Compound  Space group  System  Theory  Migration energy barrier [eV]
PdSc2Te2  I4/mmm  Sc migration by the interstitial mechanism, path: the easiest  ML-r2SCAN on a learned potential's paths  0.84
SrZnAl2S5  C2/m  Zn migration by the vacancy mechanism, charge: 1, path: the easiest  ML-r2SCAN on a learned potential's paths  1.00
MgSb2F12  P-1  Mg migration by the vacancy mechanism, charge: 2, path: the easiest  ML-r2SCAN+rVV10 on a learned potential's paths  1.90
Ca2SrSbAs  Pmmn  Sr_i diffusion, ion charge: 3, path: the easiest  ML-HSE06 on a learned potential's paths  0.59
BaRuSi3O9  P-6c2  Ba migration by the interstitial mechanism, charge: 2, path: the easiest  ML-r2SCAN on a learned potential's paths  2.44
lanthanum scandium oxide LaScO3  Pnma  migration of the lanthanum vacancy, ion charge: 3, path: the easiest  ML-HSE06 on a learned potential's paths  3.40
neodymium tantalum oxide Nd3TaO7  C222_1  migration of the tantalum vacancy, ion charge: 2, path: the easiest  ML-r2SCAN on a learned potential's paths  2.75
Zr6C3O2  C2/m  O_i diffusion, path: the easiest  ML-r2SCAN on a learned potential's paths  2.48
BaB2O4  P6_322  Ba_i diffusion, ion charge: 2, path: the easiest  ML-r2SCAN on a learned potential's paths  1.04
yttrium oxide Y2O3  P-3m1  migration of the yttrium vacancy, ion charge: 3, path: the easiest  ML-r2SCAN on a learned potential's paths  2.43
calcium iron osmium oxide Ca2FeOsO6  Pca2_1  migration of the oxygen vacancy, ion charge: -2, path: the easiest  ML-r2SCAN+U on a learned potential's paths  1.11
indium sulfide InS  Pnnm  S_i diffusion, path: the easiest  ML-r2SCAN on a learned potential's paths  0.96
lanthanum indium carbide La6In2C  Fm-3m  migration of the carbon vacancy, path: the easiest  ML-r2SCAN on a learned potential's paths  2.10
calcium gallium lead nitride CaGa2PbN4  I-42m  migration of the calcium vacancy, ion charge: 2, path: the easiest  ML-HSE06 on a learned potential's paths  1.64
In2AlCaSi2As3  P-1  As_i diffusion, path: the easiest  ML-HSE06 on a learned potential's paths  0.66
rhenium ruthenium carbide Re4RuC3  P-6m2  migration of the ruthenium vacancy, path: the easiest  ML-r2SCAN on a learned potential's paths  3.75
ordered ZnTe0.75S0.25  P-43m  Zn_i diffusion, ion charge: 2, path: the easiest  ML-r2SCAN on a learned potential's paths  0.47
C7H9NO4S  P-1  migration of the oxygen vacancy, ion charge: 1, path: the easiest  ML-HSE06 on a learned potential's paths  0.95
strontium ruthenium selenide SrRuSe3  R-3m  migration of the selenium vacancy, path: the easiest  ML-r2SCAN on a learned potential's paths  1.02
LiNaSbAsO6  R3  migration of the antimony vacancy, ion charge: 3, path: the easiest  ML-r2SCAN on a learned potential's paths  2.12
yttrium copper oxide Y2CuO4  I4/mmm  migration of the oxygen vacancy, ion charge: -2, path: the easiest  ML-HSE06 on a learned potential's paths  0.71
radium titanium oxide RaTiO3  P2_12_12_1  migration of the radium vacancy, ion charge: 2, path: the easiest  ML-r2SCAN on a learned potential's paths  1.28
BiAg4Cu4Ga3Li12  I4mm  migration of the copper vacancy, path: the easiest  ML-r2SCAN on a learned potential's paths  0.89
La8Ga2Ti2O19  Pm  Ga migration by the vacancy mechanism, charge: 2, path: the easiest  ML-HSE06 on a learned potential's paths  1.76